Values estimated by a neural network (not first-principles results).

[an ML model of a learned potential] amorphous Al83Mg11Au6 oxide: specific mass = 3.2 g/cc
[ML-r2SCAN meta-GGA] RbSrI3 (Cmcm, no. 63): shear modulus G = 6 GPa